Crystal  Symmetry  Method  Result
Ta₄H₂₅C₂₁N₃O₈  P-1  ML-r²SCAN+rVV10 shifted to the HSE06 gap  direct absorption onset at α = 10 μm⁻¹ 3.6 eV
Sc4RuCu3  Im-3m  ML-DFT (r2SCAN)  real part of the dielectric function at 633 nm -1
Ba₂Sr₄N₃Cl₃  P-3m1  ML-r²SCAN+rVV10 shifted to the HSE06 gap  refractive index at 589 nm for light polarized along c 2.3
BePt₃S₆  Cmmm  ML-r²SCAN+SOC  spin-splitting coefficient αVB 0.000 eV Å